Machine-learning estimates for materials that may not exist (not calculations)

According to ML-r2SCAN+rVV10 with HSE06 band edges, an In_Bi center in RbSrBi [Pnma] (Δμ at the growth limit of lowest defect ΔHf) (remark: further charges may be stable) has a ΔEf(q = +1) with the Fermi energy at the VBM of 0.79 eV.
According to ML-r2SCAN with HSE06 band edges, a Cl_Te center in TeSeO4 [Cc] (Δμ at the growth limit of lowest defect ΔHf) (remark: further charges may be stable) has a ΔEf(q = +1) with the Fermi energy at the VBM of 1.23 eV.
According to ML-r2SCAN with HSE06 band edges, a Mg_Li center in Li2AgAsO4 [I-42m] (Δμ at the growth limit of lowest defect ΔHf) (remark: further charges may be stable) has a ΔEf(q = +1) with the Fermi energy at the VBM of -0.82 eV.
According to ML-r2SCAN+rVV10 with HSE06 band edges, a Sn_Mg center in MgCd2Se2S [Cmc21] (Δμ at the growth limit of lowest defect ΔHf) (remark: further charges may be stable) has a ΔEf(q = +1) with the Fermi energy at the VBM of -0.45 eV.